According to ML-r2SCAN with HSE06 band edges, Zr5Ge3 on β-Ga2O3(010) (remark: this method failed a lab check) has an n-type SBH of 0.2 eV.

According to ML-r2SCAN with HSE06 band edges, Ta3B4 on diamond(001) (remark: this method failed a lab check) has an n-type SBH of 4.4 eV.

At the ML-r2SCAN with HSE06 band edges level, Hf2Si on AlGaAs2(001) (remark: this method failed a lab check) shows an n-type SBH of 0.8 eV.

At the ML-r2SCAN with HSE06 band edges level, ScNiSi on β-Ga2O3(100) (remark: this method failed a lab check) shows an n-type SBH of 0.1 eV.

According to ML-r2SCAN with HSE06 band edges, NiP on 4H-SiC(000-1) (remark: this method failed a lab check) has an n-type SBH of 1.2 eV.

At the ML-r2SCAN with HSE06 band edges level, HfN on AlGaSb2(001) (remark: this method failed a lab check) shows an n-type SBH of 0.6 eV.

According to ML-r2SCAN with HSE06 band edges, ErGa3 on InAlAs2(001) (remark: this method failed a lab check; 4f levels left out) has an n-type SBH of 0.3 eV.

At the ML-r2SCAN with HSE06 band edges level, Ca5Au2 on diamond(001) (remark: this method failed a lab check) shows an n-type SBH of 4.3 eV.

According to ML-r2SCAN with HSE06 band edges, ScSb on β-Ga2O3(100) (remark: this method failed a lab check) has an n-type SBH of 0.1 eV.

At the ML-r2SCAN with HSE06 band edges level, GdB6 on AlN(0001) (remark: this method failed a lab check; 4f levels left out) shows an n-type SBH of 1.8 eV.

At the ML-r2SCAN with HSE06 band edges level, TaPd3 on AlP(001) (remark: this method failed a lab check) shows an n-type SBH of 0.8 eV.

At the ML-r2SCAN with HSE06 band edges level, PtTe2 on AlGaSb2(001) (remark: this method failed a lab check) shows an n-type SBH of 0.7 eV.

According to ML-r2SCAN with HSE06 band edges, Ti3Cu4 on AlP(001) (remark: this method failed a lab check) has an n-type SBH of 0.5 eV.

According to ML-r2SCAN with HSE06 band edges, Zr2Rh on AlGaN2(000-1) (remark: this method failed a lab check) has an n-type SBH of 1.6 eV.

According to ML-r2SCAN with HSE06 band edges, HfGa3 on Ge(111) (remark: this method failed a lab check) has an n-type SBH of 0.6 eV.

According to ML-r2SCAN with HSE06 band edges, VPd2 on H-terminated diamond(111) (remark: this method failed a lab check) has an n-type SBH of 4.6 eV.

At the ML-r2SCAN with HSE06 band edges level, Ca2N on Si(111) (remark: this method failed a lab check) shows an n-type SBH of 0.6 eV.

According to ML-r2SCAN with HSE06 band edges, HfZn2 on Ge(001) (remark: this method failed a lab check) has an n-type SBH of 0.4 eV.

According to ML-r2SCAN with HSE06 band edges, Pt3In on AlN(10-10) (remark: this method failed a lab check) has an n-type SBH of 3.4 eV.

According to ML-r2SCAN with HSE06 band edges, YB12 on ZnO(10-10) (remark: this method failed a lab check) has an n-type SBH of -0.2 eV.

At the ML-r2SCAN with HSE06 band edges level, HfRh3 on AlGaN2(000-1) (remark: this method failed a lab check) shows an n-type SBH of 2.0 eV.

At the ML-r2SCAN with HSE06 band edges level, LaSn3 on β-Ga2O3(100) (remark: this method failed a lab check) shows an n-type SBH of 0.3 eV.

At the ML-r2SCAN with HSE06 band edges level, Mo5Si3 on AlN(000-1) (remark: this method failed a lab check) shows an n-type SBH of 2.4 eV.

At the ML-r2SCAN with HSE06 band edges level, Pt3Sn on F-terminated diamond(111) (remark: this method failed a lab check) shows an n-type SBH of 1.2 eV.

According to ML-r2SCAN with HSE06 band edges, NbIr3 on α-Ga2O3(0001) (remark: this method failed a lab check) has an n-type SBH of 1.0 eV.

According to ML-r2SCAN with HSE06 band edges, ScRh3 on O-terminated diamond(001) (remark: this method failed a lab check) has an n-type SBH of 3.6 eV.

At the ML-r2SCAN with HSE06 band edges level, NbNi3 on ZnSe(001) (remark: this method failed a lab check) shows an n-type SBH of 1.3 eV.

According to ML-r2SCAN with HSE06 band edges, VPd3 on AlGaN2(000-1) (remark: this method failed a lab check) has an n-type SBH of 2.4 eV.

At the ML-r2SCAN with HSE06 band edges level, TiRe on α-Ga2O3(11-20) (remark: this method failed a lab check) shows an n-type SBH of 0.4 eV.

According to ML-r2SCAN with HSE06 band edges, NbCrN on In2AsP(001) (remark: this method failed a lab check) has an n-type SBH of -0.1 eV.

At the ML-r2SCAN with HSE06 band edges level, Nb3Sn on GaN(000-1) (remark: this method failed a lab check) shows an n-type SBH of 0.8 eV.

At the ML-r2SCAN with HSE06 band edges level, CoSi on ZnO(000-1) (remark: this method failed a lab check) shows an n-type SBH of -0.2 eV.